Estimates for ideal, clean interfaces

formula; theory; work of separation W_sep [J m⁻²]
rhombohedral Bi(0001)/MgCu2-type ZrW2(100) stack; ML-estimated r²SCAN+rVV10; 2.58